Estimated by a model fitted to DFT

Calculations on Sb on La's site next to Sc on La's site in hexagonal La2O3 with ML-estimated HSE06 yield a binding energy (positive if they attract) (Sb_La(-2) + Sc_La(-1) → Sb_La–Sc_La(-3)) of 0.16 eV.
Calculations on Sr occupying one La site directly beside a single P atom replacing La in rhombohedral LaAlO3 with ML-HSE06 yield a Fermi-level-dependent binding energy at the conduction band's bottom of -0.25 eV.